Estimated by a model fitted to DFT

bixbyite In2O3 (space group Ia-3), Be_In-Lu_In pair
functional: surrogate HSE06
binding energy (attraction positive) for Be_In(+1) + Lu_In(0) → Be_In–Lu_In(+1): 0.29 eV

wurtzite GaN (space group P63mc), Se_N substitutional defect paired with the N vacancy at nearest-neighbour distance
functional: ML-HSE06
binding energy with the Fermi level at mid-gap: -0.11 eV

HfZrO4 (space group Pc), C_O-Sr_Hf complex, an ordered alloy
functional: surrogate HSE06
binding energy, neutral complex from neutral partners: 5.07 eV

zinc-blende GaAs, Te replacing an As atom paired with a Na atom at an interstitial site
functional: ML-estimated HSE06
binding energy in the neutral charge state: -0.14 eV

InGaZnO4 (space group P2/m), vacant O site paired with one As atom in place of a host O atom at nearest-neighbour distance, an ordered alloy
functional: ML-predicted HSE06
pair binding energy at total charge -1: 0.72 eV

alpha-quartz SiO2 (space group P3221), Mg on the Si site next to substitutional Sc on the Si sublattice
functional: estimated HSE06
complex binding energy with E_F at the conduction band's bottom: -1.95 eV

hexagonal GeO2, interstitial C beside an Al atom occupying a Ge site
functional: ML-predicted HSE06
binding energy (positive if they attract) (between neutral defects): 3.49 eV

alpha-SnO (space group P4/nmm), B on the Sn sublattice and the V_Sn defect side by side
functional: ML-estimated HSE06
energy gain upon B_Sn(+1) + v_Sn(-2) → B_Sn–v_Sn(-1): 1.05 eV

4H-SiC, B_C-Ge_C complex
functional: estimated HSE06
binding energy when E_F lies at the conduction band's bottom: 0.03 eV

monoclinic ZrO2, nearest-neighbour configuration of C at a site normally held by Zr and La substituting for Zr
functional: surrogate HSE06
binding energy (positive if they attract) (C_Zr(0) + La_Zr(-1) → C_Zr–La_Zr(-1)): 0.96 eV

zinc-blende InP, Cr interstitial with Mo at a site normally held by In as its nearest neighbour
functional: ML-HSE06
binding energy (positive if they attract) (Mo_In(0) + Cr_i(0) → Mo_In–Cr_i(0)): 0.85 eV

sapphire (Al2O3), nearest-neighbour configuration of a single Fe atom replacing Al and Ca substituting for Al
functional: estimated HSE06
stabilization energy of the pair in Ca_Al(-1) + Fe_Al(-2) → Ca_Al–Fe_Al(-3): -0.65 eV

fluorite CeO2, extra, interstitial N atom beside Cl in place of one O atom
functional: estimated HSE06
reaction energy gain for Cl_O(+1) + N_i(-1) → Cl_O–N_i(0): 0.41 eV

w-AlN, nearest-neighbour pair of Na on the Al sublattice and one S atom in place of a host N atom
functional: ML-estimated HSE06
charge-neutral pair binding energy: 5.19 eV

silicon, first-neighbour pair formed by F occupying one Si site and an interstitial N atom
functional: ML-predicted HSE06
binding energy for E_F pinned at the valence band's top: 2.11 eV

C (space group Fd-3m), extra O atom between lattice sites immediately neighbouring substitutional Se on the C site
functional: ML-estimated HSE06
binding energy (positive if they attract) (between neutral defects): 3.51 eV